formula; space group; method; remark; result
Fm-3m MgSe(100) on P21/c ZnAs2(100); -; ML-r²SCAN+rVV10; this method failed a lab check; ideal work of separation (W_sep) 0.43 J/m2
SnH; Cmc21; ML-r²SCAN and r²SCAN+rVV10; -; high-frequency dielectric constant 10.1
Ir8Ga7InMn8; Pnma, #62; ML-r2SCAN; -; plasma energy ħω_p 2.44 eV
P42/mnm RuIn3(001) on Pbcn AlTaO4(010); -; ML-r²SCAN+rVV10 with HSE06 band edges; -; E_v(RuIn3) - E_v(AlTaO4) 3.80 eV
cadmium pyrovanadate; P4/nmm, #129; ML-r²SCANh; without LO-TO splitting; ω_max(Γ) 989 cm-1
NbSi2/ZnTe(110) Schottky contact; -; ML-r2SCAN; -; interfacial energy 1.52 J/m2
Co2ZnP2(114) slab; I4/mmm, #139; ML-r2SCAN; -; work function Φ 4.75 eV
NdAlO3(11-20) [R-3c] with a Mo3Al2C(110) [P4132] overlayer; -; ML-r²SCAN+rVV10 with HSE06 band edges; "this method failed a lab check; 4f levels left out"; Schottky barrier Φ_n 1.47 eV
amorphous Si62Ca28B10 oxide; -; ML-r²SCAN+rVV10; a learned potential made the glass; mass density ρ_m 2.53 g/cc
Zr38Te41Se21 glass; -; ML-r²SCAN+rVV10; a learned potential made the glass; formation energy relative to the pure elements -0.82 eV atom⁻¹
P4/mmm TiAlN2(001) [rock salt (100)] on R-3m CuGaO2(01-12); -; ML-r²SCAN+rVV10 with HSE06 band edges; this method failed a lab check; Schottky barrier Φ_n 0.37 eV
(HfO2)0.682(La2O3)0.136(ZrO2)0.182 glass; -; ML-r²SCAN+rVV10; a learned potential made the glass; formation energy relative to the pure elements -3.75 eV atom⁻¹